ML-r2SCAN meta-GGA gives Mg7Zr6In2Sb2Ir (space group C222) an absorption cross section per particle volume (C_abs/V) for a small sphere immersed in water, 700 to 1350 nm of 4.87 μm²/μm³.